| formula | functional | remark | predicted Tauc gap [eV] |
|---|---|---|---|
| non-crystalline silicon aluminum magnesium titanium oxide (Si0.54Al0.21Mg0.17Ti0.08O1.725) | ML-r2SCAN with HSE06's shift | a learned potential made the glass; this method failed a lab check | 4.60 |
| non-crystalline SiMgON (22.1 at.% Si, 18.1 at.% Mg, 55.1 at.% O and 4.8 at.% N) | ML-r2SCAN with HSE06's shift | a learned potential made the glass; this method failed a lab check | 5.68 |
| amorphous Fe50Nb26Hf24 oxide | ML-r2SCAN with HSE06's shift | a learned potential made the glass; this method failed a lab check | 4.07 |
| amorphous B53K36La11 oxide | ML-r2SCAN with HSE06's shift | a learned potential made the glass; this method failed a lab check | 6.06 |
| non-crystalline Ge-Se-Te (25 at.% Se and 20 at.% Te, balance Ge) | ML-r2SCAN with HSE06's shift | a learned potential made the glass; this method failed a lab check | 0.47 |
| amorphous Si51Al49 oxynitride with 32% N | ML-r2SCAN with HSE06's shift | a learned potential made the glass; this method failed a lab check | 5.37 |
| non-crystalline Se-P-Si-Bi (27 at.% P, 17 at.% Si and 15 at.% Bi, balance Se) | ML-r2SCAN with HSE06's shift | a learned potential made the glass; this method failed a lab check | 1.29 |
| non-crystalline SiZrTeON (17.9 at.% Si, 10.5 at.% Zr, 6.7 at.% Te, 54.5 at.% O and 10.4 at.% N) | ML-r2SCAN with HSE06's shift | a learned potential made the glass; this method failed a lab check | 3.92 |